- InGaAs2(110) contacted by PdCoO2: ML-r2SCAN meta-GGA interfacial energy -1.48 J m⁻²
- GaSb(110) contacted by WIr: ML-r2SCAN meta-GGA interfacial energy 1.03 J m⁻²